Estimates for ideal, clean interfaces

formula; functional; work of separation [J/m²]
I4/mcm Ba3SiO5(110) on Cmc21 K2Se3(010); surrogate r2SCAN+rVV10; 0.92